Surrogate-model predictions

Crystal, Space group, Case, Functional, Result
zinc blende indium phosphide, "F-43m, #216", Mg-on-In substitution paired with a Ga-on-P substitution (MgIn–GaP), ML-predicted DFT-HSE06, binding energy (positive if they attract) (Ga_P(+4) + Mg_In(-1) → Ga_P–Mg_In(+3)) 1.7 eV
2H-WS2, P63/mmc, N on S's site next to interstitial F, ML-predicted DFT-HSE06, binding energy (positive if they attract) (N_S(-1) + F_i(-1) → N_S–F_i(-2)) -0.26 eV
m-zirconium dioxide, -, Cu interstitial paired with a C-on-O substitution (Cu_i–C_O), ML-predicted DFT-HSE06, binding energy (positive if they attract) (between neutral defects) 3.27 eV
o-hafnia, "Pca21, #29", Fe interstitial paired with a Br-on-O substitution (Fe_i–Br_O), ML-DFT-HSE06, binding energy (positive if they attract) (Br_O(-1) + Fe_i(-2) → Br_O–Fe_i(-3)) 0.6 eV
diamond (carbon), -, Na interstitial paired with a substitutional P atom (Na_i–P_C), surrogate DFT-HSE06, binding energy (positive if they attract) (Fermi level at the valence band's top) -1.38 eV
zinc blende SiGe, "F-43m, #216", "Ni interstitial paired with the Cr interstitial (Ni_i–Cr_i), ordered alloy structure", ML-predicted DFT-HSE06, binding energy (positive if they attract) (Fermi level at the conduction band's bottom) 0.42 eV
rutile (titanium dioxide), -, Si-on-O substitution paired with a Ga-on-Ti substitution (SiO–GaTi), ML-DFT-HSE06, binding energy (positive if they attract) (Ga_Ti(-1) + Si_O(+6) → Ga_Ti–Si_O(+5)) 1.07 eV
diamond cubic Si, Fd-3m, Ag on Si's site next to interstitial F, estimated DFT-HSE06, binding energy (positive if they attract) (Fermi level at mid-gap) 0.89 eV
sphalerite zinc telluride, -, interstitial Zn paired with the Na interstitial (Zn_i–Na_i), estimated DFT-HSE06, binding energy (positive if they attract) (Na_i(+1) + Zn_i(+2) → Na_i–Zn_i(+3)) -0.57 eV
h-boron nitride, -, In-on-B substitution paired with a Ca-on-B substitution (InB–CaB), surrogate DFT-HSE06, binding energy (positive if they attract) (between neutral defects) 0.96 eV
wurtzite gallium nitride, -, Cr interstitial paired with a Se-on-N substitution (Cr_i–Se_N), surrogate DFT-HSE06, binding energy (positive if they attract) (Se_N(+1) + Cr_i(+1) → Se_N–Cr_i(+2)) -0.49 eV
3C-SiC, F-43m, Pd on C's site next to interstitial Cl, ML-DFT-HSE06, binding energy (positive if they attract) (Pd_C(0) + Cl_i(+1) → Pd_C–Cl_i(+1)) 1.08 eV
sapphire (aluminum oxide), -, Sc-on-Al substitution paired with a La-on-Al substitution (ScAl–LaAl), ML-DFT-HSE06, binding energy (positive if they attract) (La_Al(0) + Sc_Al(-2) → La_Al–Sc_Al(-2)) 0.73 eV
C-type yttria, -, S-on-O substitution paired with an I-on-O substitution (SO–IO), estimated DFT-HSE06, binding energy (positive if they attract) (between neutral defects) 0.58 eV
alpha-quartz SiO2, P3221, Hf on Si's site next to Te on O's site, ML-DFT-HSE06, binding energy (positive if they attract) (Hf_Si(0) + Te_O(+2) + h⁺ → Hf_Si–Te_O(+3)) 2.42 eV
bixbyite indium(III) oxide, -, Si-on-O substitution paired with a Cl-on-O substitution (SiO–ClO), estimated DFT-HSE06, binding energy (positive if they attract) (Cl_O(+1) + Si_O(+5) → Cl_O–Si_O(+6)) -1.1 eV
zircon (ZrSiO4), -, interstitial Si paired with a Nb-on-Zr substitution (Si_i–Nb_Zr), surrogate DFT-HSE06, binding energy (positive if they attract) (Nb_Zr(0) + Si_i(+4) → Nb_Zr–Si_i(+4)) 0.82 eV
wurtzite aluminum nitride, "P63mc, #186", Si-on-Al substitution paired with a Mn-on-Al substitution (SiAl–MnAl), surrogate DFT-HSE06, binding energy (positive if they attract) (Fermi level at the valence band's top) -1.09 eV
2H-tungsten diselenide, -, P-on-Se substitution paired with an Al-on-W substitution (PSe–AlW), ML-predicted DFT-HSE06, binding energy (positive if they attract) (Al_W(-2) + P_Se(-1) → Al_W–P_Se(-3)) -0.83 eV
cubic gallium arsenide, -, Mg-on-Ga substitution paired with a Mg-on-Ga substitution (MgGa–MgGa), ML-predicted DFT-HSE06, binding energy (positive if they attract) (Fermi level at the conduction band's bottom) -0.32 eV
cassiterite (tin dioxide), -, Mg-on-Sn substitution paired with a Ca-on-Sn substitution (MgSn–CaSn), ML-DFT-HSE06, binding energy (positive if they attract) (Fermi level at the valence band's top) 1.24 eV
zircon-type hafnium silicate, -, Mg-on-Hf substitution paired with an In-on-Hf substitution (MgHf–InHf), ML-DFT-HSE06, binding energy (positive if they attract) (In_Hf(-1) + Mg_Hf(0) → In_Hf–Mg_Hf(-1)) 0.31 eV
beta-silicon nitride, -, P-on-Si substitution paired with a La-on-Si substitution (PSi–LaSi), estimated DFT-HSE06, binding energy (positive if they attract) (La_Si(+1) + P_Si(+1) → La_Si–P_Si(+2)) 0.2 eV
monoclinic HZO (HfZrO4), "Pc, #7", "Zr vacancy paired with a B-on-Zr substitution (VZr–BZr), ordered alloy structure", ML-predicted DFT-HSE06, binding energy (positive if they attract) (Fermi level at the conduction band's bottom) -0.14 eV